Estimates, from a fitted model

ML-estimated band gap [eV]
Mg0.1Mn0.9GeN2 | 2.7
Zn0.36Hg0.64Se | 0.60
Tl2Ge(AsSe3)2 | 1.3
antimony nitride | 1.4
GaAs0.08Sb0.92 | 0.66
Gd2GeSiO7 | 5.9
Sr3.2Ca0.8TiN4 | 2.1
Li0.18K0.82AsSe2 | 1.8
ZnAgAsS4 | 2.1
Sm(LiSe)3 | 2.5
KYSe0.4S1.6 | 3.7
CsSr2SnSe4Br | 2.4
BaSi2S5 | 4.2
Ge0.89Sn0.11S | 1.5
Nd3NiGa0.8Cr0.2S7 | 1.5
CoTlSe2 | 0.51
Cc Cu2Sn0.4Si0.6S3 | 1.6
Sr3Sc1.88In0.12O5Fe2As2 | 0.58
Si4Sb4Ru (No. 1) | 0.9
Ba0.8Sr0.2O | 4.1
YBi2ClO3.96S0.04 | 2.4
LiC2N3 | 5.3
Zn2SbBr | 1.9
CaBi2Se1.2Te2.8 | 0.40